Machine-learning estimates, not calculations

tetragonal HfSiS(001)/tetragonal YB$_4$(001) interface / estimated r²SCAN+rVV10 / interfacial work of separation 1.45 J/m2